Machine-learning estimates, not calculations

When an AgBr(111) [Fm3̄m]/CaMg₂N₂(0001) [P3̄m1] stack is calculated with ML-predicted r2SCAN+rVV10, the work of separation is 0.8 J/m².